{"formula": "amorphous Ti83Si13Ge4 oxide", "xc": "ML-r²SCAN", "remark": "a learned potential made the glass", "static dielectric constant ε_0": 22.6}
{"formula": "amorphous Ga84Ca16 oxynitride with 30% N", "xc": "ML-r²SCAN", "remark": "a learned potential made the glass", "static dielectric constant ε_0": 12.5}
{"formula": "amorphous Al67Ni33 oxide", "xc": "ML-r²SCAN", "remark": "a learned potential made the glass", "static dielectric constant ε_0": 9.7}
{"formula": "amorphous W89Co6P5 oxide", "xc": "ML-r²SCAN", "remark": "a learned potential made the glass", "static dielectric constant ε_0": 11.5}
{"formula": "amorphous Zr–Y–Lu–Al–O (19.2 at.% Zr, 6.9 at.% Y, 5.8 at.% Lu, 4.3 at.% Al and 63.8 at.% O)", "xc": "ML-r²SCAN", "remark": "a learned potential made the glass", "static dielectric constant ε_0": 19.6}
{"formula": "amorphous Nb–W–Si–O (13 at.% Nb, 10.8 at.% W, 3.9 at.% Si and 72.4 at.% O)", "xc": "ML-r²SCAN", "remark": "a learned potential made the glass", "static dielectric constant ε_0": 12.9}
{"formula": "amorphous GeSiTe (atomic ratio Ge:Si:Te = 13:84:3)", "xc": "ML-r²SCAN", "remark": "a learned potential made the glass", "static dielectric constant ε_0": 15.3}
{"formula": "amorphous B60Si30P10 oxide", "xc": "ML-r²SCAN", "remark": "a learned potential made the glass", "static dielectric constant ε_0": 3.70}
{"formula": "amorphous Al–Si–La–O (18.9 at.% Al, 11.3 at.% Si, 7.5 at.% La and 62.3 at.% O)", "xc": "ML-r²SCAN", "remark": "a learned potential made the glass", "static dielectric constant ε_0": 10.0}
{"formula": "amorphous Hf69Al17Zr14 oxide", "xc": "ML-r²SCAN", "remark": "a learned potential made the glass", "static dielectric constant ε_0": 18.3}
{"formula": "amorphous Te53Si30Ti11Al6 oxide", "xc": "ML-r²SCAN", "remark": "a learned potential made the glass", "static dielectric constant ε_0": 13.0}
{"formula": "amorphous ZrSe (atomic ratio Zr:Se = 24:76)", "xc": "ML-r²SCAN", "remark": "a learned potential made the glass", "static dielectric constant ε_0": 16.1}
{"formula": "amorphous Ta–Al–O (23.8 at.% Ta, 6.7 at.% Al and 69.5 at.% O)", "xc": "ML-r²SCAN", "remark": "a learned potential made the glass", "static dielectric constant ε_0": 15.1}
{"formula": "amorphous SiC:H (34 at.% Si, 29 at.% C and 37 at.% H, density 2.101 g/cm³)", "xc": "ML-r²SCAN", "remark": "a learned potential made the glass", "static dielectric constant ε_0": 6.97}
{"formula": "amorphous Si–Ca–B–O–N (27.7 at.% Si, 11.6 at.% Ca, 5.4 at.% B, 16.1 at.% O and 39.3 at.% N)", "xc": "ML-r²SCAN", "remark": "a learned potential made the glass", "static dielectric constant ε_0": 9.6}
{"formula": "amorphous Hf71Si14Mg10Al5 oxynitride with 25% N", "xc": "ML-r²SCAN", "remark": "a learned potential made the glass", "static dielectric constant ε_0": 17.9}